1. Y₄CrN₅ in I4, neutral V_N, N-rich chemical potentials: ML-r²SCAN formation energy 2.18 eV
2. GdZn₈In₅Fe₂O₂₀ in Cm, neutral V_Fe, Fe-rich chemical potentials: ML-r²SCAN formation energy 7.11 eV
3. TaNb₅Rh₂ in P4̄m2, neutral V_Rh, Rh-rich chemical potentials: ML-r²SCAN formation energy 4.40 eV
4. Sr₄Fe₆O₁₂(SeO₄) in I4̄3m, neutral V_O, O-rich chemical potentials: ML-r2SCAN+rVV10 formation energy 1.61 eV